Estimated by a model fitted to DFT

{"compound": "3C-SiC", "system": "interstitial cobalt (Co_i) diffusion, q=+2", "method": "ML-predicted r²SCAN", "migration barrier [eV]": 2.52}
{"compound": "monoclinic ZrO2", "system": "diffusion of the Te_O-V_O complex, q=+2", "method": "estimated r²SCAN", "migration barrier [eV]": 2.68}
{"compound": "Al2O3", "space_group": "C2/m", "system": "Cr migration by the interstitial mechanism, θ-phase, charge +2", "method": "ML-predicted HSE", "migration barrier [eV]": 0.73}
{"compound": "gallium arsenide (GaAs)", "system": "diffusion of the Te_As-V_As complex, q=0", "method": "ML-estimated HSE", "migration barrier [eV]": 2.8}
{"compound": "hexagonal BN", "system": "interstitial barium (Ba_i) diffusion, q=+2", "method": "surrogate r²SCAN", "migration barrier [eV]": 0.61}